Estimates, from a fitted model

Columns: ML-estimated thermal conductivity [W/(cm K)]; ML-estimated volume per atom [Å³]; ML-estimated bulk modulus [GPa]; ML-estimated Debye temperature [kelvins]
LuCsSe2 (R-3m) | 0.0176 31 41 198
Yb0.015Dy0.005MgSiN2O0.03 | 0.178 10.8 180 863
Mg2Ge0.75Si0.25 | 0.0390 22 54 496
LaAsS3 | 0.0096 24 47 254
PdCsTe2 | 0.0120 35 22 134
Ba0.5Sr0.5F2 | 0.0356 18.0 60 314
CeOSbS2 | 0.0091 21 68 256
Sc0.96Yb0.04BO3 | 0.179 10.2 170 686
Sr0.55Ca0.45F2 | 0.0425 15.0 72 414
Ni3HoS4 | 0.068 16.0 110 341
Na4Br2O9 | 0.0197 13.9 34 340
Ga4Ti3O12 | 0.0388 10.9 170 577
Ag9CsSe5 | 0.00204 23 48 149
Al0.32In0.68As | 0.064 26 65 275
YLi2KF6 | 0.0170 12.4 52 419
Li2PrDyF8 | 0.0297 12.4 80 373
BiCoSeO | 0.0329 17.7 73 207
CdSiN2 | 0.143 11.8 180 556
Ta2GeS6 | 0.0262 21 45 249
CsH2BiSO2 | 0.0058 19.0 19 173
Fe2VBe | 0.277 10.7 210 610
Li2Mg0.1Fe0.9O8RbV2 | 0.0212 13.0 64 434
GeAu2S4 (P21/c) | 0.0206 23 24 164
Fe3InTe2 | 0.054 20 42 202